Estimates, from a fitted model

Columns: ML-estimated stiffness coefficient C12 [GPa]; ML-estimated mean atomic volume [Å³]; ML-estimated elastic modulus [GPa]; ML-estimated heat of formation [eV/atom]; ML-estimated highest phonon frequency [cm⁻¹]
In0.672Zr0.168Te 16, 31.5, 38, -0.55, 202
Nd2Al13.6Cr3.4 48, 16.98, 170, -0.30, 381
MnCu 90, 13.33, 130, -0.02, 228
CsYSe2 20, 32.1, 58, -2.01, 194
SnNa3 15, 29.1, 24, -0.24, 191
Ti0.9Zr0.1B1.97 55, 8.80, 558, -1.08, 878
Nd2Zn 33, 27.8, 50, -0.24, 125
Ti0.3Hf0.7 74, 21.0, 130, -0.04, 166
SiTa 130, 15.13, 300, -0.51, 467
Ca2.9Si0.1O4 60, 13.94, 140, -2.97, 680
Ti0.56V0.44 100, 15.88, 80, -0.01, 297
KCaAlF6 31, 14.09, 72, -3.88, 623
KBr0.59Cl0.41 7.0, 33.8, 21, -2.13, 149
Yb(MnAl2)4 26, 15.43, 170, -0.31, 391
Ne0.96Hf0.04 1.7, 18.10, 5.5, -1.62, 1163
SiRu3 210, 13.15, 310, -0.27, 310
In3Ni 50, 20.6, 90, -0.17, 212
SeF6 3.4, 14.77, 11, -1.62, 836
Hg2Ge 47, 23.0, 35, 0.09, 140
Co3Al 150, 11.65, 170, -0.25, 333
HoNi2P2C 110, 12.99, 200, -0.77, 721
MgTlCl3 17, 25.0, 35, -1.78, 304
ZrSnO4 (I41/amd, no. 141) 100, 12.28, 200, -2.86, 773